Estimated by a model fitted to DFT

- polar orthorhombic hafnium oxide, C hopping between interstitial positions, charge state 0: ML-estimated HSE06 migration barrier 1.68 eV
- low quartz (silica), Y_Si–Ge_Si center: ML-HSE06 association energy for (Ge_Si-Y_Si) (q = +1) from Ge_Si (q = 0) + Y_Si (q = +1) (positive if bound) 0.28 eV